# Surrogate-model predictions for possibly hypothetical materials

ML-r2SCAN+rVV10 with HSE06 band edges run on Tl2SiS3 (P-1), europium substitutional on thallium (EuTl) (remark: further charges may be stable) finished: transition level above valence band (+1/0) = 1.96 eV
an ML model of the study of adsorption in HSE06+D4 (starting from r2SCAN's structures) run on Na4Ir4Pt4Ge3SiP4 (P4mm), (001) facet finished: adsorption energy of CH3 by HSE06+D4 = 0.52 eV
ML-r2SCAN meta-GGA run on Al alloyed with Fe (T = 500 K) finished: free energy of segregation to grain boundaries = -0.36 eV
ML-r2SCAN meta-GGA run on BaLa2Ga6 (P6/mmm), Ba/Ga site exchange, charge: 0 finished: energy to exchange two nearby atoms = 3.86 eV
an ML model of a dielectric-dependent hybrid + SOC run on PbZr0.75Sn0.25O3/PbHf0.5Ge0.5O3 heterojunction, pseudomorphic on KTa0.25Sb0.75O3(001) (remark: this method failed a lab check) finished: electron barrier from the first layer into the second = 0.07 eV
ML-r2SCAN+rVV10 run on bilayer TiSe5 (remark: this method failed a lab check) finished: work of separation = 0.288 J/m²
an ML model of the study of a defect (r2SCAN+rVV10, against HSE06's band edges) run on Pb2Te5 (P1), hydrogen at an interstitial site (H_{i}) (remark: further charges may be stable) finished: defect's formation energy in mid-gap, under the growth that favours it = 1.26 eV
ML-r2SCAN+rVV10 run on Li3Ca2PaS6 (C2/m), for T = 300 K finished: isotopically pure lattice thermal conductivity = 2.16 W/(m K)
ML-r2SCAN+rVV10 run on NiV2Se4Te2 (C2/m) finished: shear modulus = 19.3 GPa
ML-r2SCAN meta-GGA run on C26H27NO4 (P1) finished: formation energy = -0.15 eV/atom
ML-r2SCAN+rVV10 on a learned potential's paths run on ScInSe3 (R3m), indium vacancy hopping, ion charge: 1, path: the easiest finished: migration barrier = 1.16 eV
ML-r2SCAN meta-GGA run on K11Re3Br2O36 (P1) finished: mean electron effective mass = 23.0 m_e